Surrogate-model predictions

Pm-3m YZn(111) on P63/mmc ZrNi3(10-10) was studied in surrogate r2SCAN+rVV10, where its work of separation equals 3.49 J/m².
Pt (001) in contact with polar orthorhombic hafnia-type ZrO2 (210) was studied in surrogate r2SCAN+rVV10 (remark: this method failed a lab check: a work of adhesion's change between two substrates), where its work of separation equals 1.73 J/m².
cubic CuAu3 (100)/cubic Na (100) was studied in surrogate r2SCAN+rVV10, where its work of separation equals 1.54 J/m².
Within surrogate r2SCAN+rVV10, cubic CoSi (100)/orthorhombic TiB (001) is found to have a work of separation of 3.93 J/m².
orthorhombic SrCO3 (100)/orthorhombic Ca3VN3 (010) was studied in surrogate r2SCAN+rVV10, where its work of separation equals 0.97 J/m².
P4/mbm Mo3B2(201) on Fm-3m HoAs(100) was studied in surrogate r2SCAN+rVV10, where its work of separation equals 2.2 J/m².
Within surrogate r2SCAN+rVV10, P63/m Nb3Se4(10-10) on F-43m InP(110) (remark: this method failed a lab check: work of separation) is found to have a work of separation of 1.01 J/m².
Within surrogate r2SCAN+rVV10, Cr (110) in contact with CaSnO3 (001) (remark: this method failed a lab check: a work of adhesion's change between two substrates) is found to have a work of separation of 3.22 J/m².
Within surrogate r2SCAN+rVV10, cubic NdHg (110)/orthorhombic Sr2Si (100) (remark: this method failed a lab check: work of separation) is found to have a work of separation of 1.05 J/m².
Within surrogate r2SCAN+rVV10, cubic Ni (111)/trigonal CaMg2As2 (10-11) (remark: this method failed a lab check: work of separation) is found to have a work of separation of 1.53 J/m².
Within surrogate r2SCAN+rVV10, Au (111) in contact with ZnF2 (100) (remark: this method has passed no lab check, and failed one on pairs that react) is found to have a work of separation of 0.39 J/m².
cubic Rh (111)/tetragonal IrO2 (101) was studied in surrogate r2SCAN+rVV10, where its work of separation equals 3.19 J/m².